Estimates, from a fitted model

Exercise 4. Use the fact that the ML-estimated band gap of TaEuO4 is 4.5 eV.
The ML-estimated band gap of SrZn$_{0.1}$Hg$_{0.9}$GeSe$_4$ is 2.24 eV.
Regarding MgBa$_2$N$_2$, its ML-estimated band-gap energy is 1.6 electron volts.
Chapter 3 focuses on Sc$_3$TaAg$_4$Te$_6$S$_3$, with an ML-estimated band gap of 2.27 electron volts.
The reference value for the ML-estimated bandgap of SbSF is 2.23 eV.
Na$_{0.1}$Li$_{1.9}$HfTeO$_6$ is known to have a room-temperature ML-estimated E_g of 4.48 eV.
orthorhombic ZrZnNiO$_4$ (#74)'s room-temperature ML-estimated band gap is 3.79 eV.
Specification: ML-estimated bandgap of Zn$_{0.85}$S$_{0.48}$Ga$_{0.52}$P$_{0.15}$, 1.54 eV